According to ML-r2SCAN+rVV10, K2Hf6P3Te6 in P-31m, trigonal has a D(E_F) with spin-orbit interaction of 0.269 per eV per atom.

According to ML-r2SCAN+rVV10, Pnma Sr2Ge(001) on P63mc CdSe(11-20) has a d_min (film–substrate) of 2.60 Å.

At the ML-r2SCAN shifted to the HSE06 gap level, Mg4Tc3B2Cl3O16 in C2/m, monoclinic shows a RI at 589 nm of 2.05.

According to ML-r2SCAN+U, Ba2CaZnCr2F14 in C2/c (at 300 K) has a median τ of heat-carrying phonons of 5.3 ps.

According to ML-r2SCAN shifted to the HSE06 gap, LaAl3Te6 in P21/m, monoclinic has a direct absorption onset at α = 10 μm⁻¹ of 2.23 eV.

At the ML-r2SCAN+rVV10 level, C30H32N6O2 in P-1 shows a density-of-states mass of conduction electrons of 6.4 m_e.

According to ML-r2SCAN, Al3ZnGaPt5 in P4/mmm, tetragonal has a real part of the dielectric function at 633 nm of -4.8.

At the ML-HSE06 level, BiTe3P4Se13 in C2/c, monoclinic shows a predicted band-gap energy (incl. SOC) of 0.79 eV.

At the ML-r2SCAN+rVV10 shifted to the HSE06 gap level, Cs4Pd2IBr6Cl in P-1, triclinic shows a direct absorption onset at α = 10 μm⁻¹ of 3.59 eV.

At the ML-r2SCAN level, Sc2InGa2Sn6BiAu12 in R-3m, rhombohedral shows a ħω of the lowest plasmon of 11.2 eV.

At the ML-r2SCAN level, BiGaO3 in Pmc21, orthorhombic shows a phonon free energy at 200 K of 44.1 meV/atom.

According to ML-r2SCAN+rVV10, Y8CuTe4Se3 in R-3m, rhombohedral has a λ at the reflectance dip of 470 nm.